# Surrogate-model predictions

Within ML-r2SCAN+rVV10 with HSE06 band edges, Ti (10-10) on top of Th₃N₄ (01-15) (remark: this method failed a lab check) is found to have an electron Schottky barrier of 0.45 eV. Within ML-r2SCAN+rVV10, bilayer Mg3Ge2O5(OH)4 (group 185) (remark: this method failed a lab check) is found to have a separation energy per unit area of 0.348 J/m2.